Machine-learning estimates for real and hypothetical materials (not simulated directly)

[ML-r²SCAN+rVV10] TaON in P21/c, (11-1) surface: E_vac − E_VBM = 6.5 eV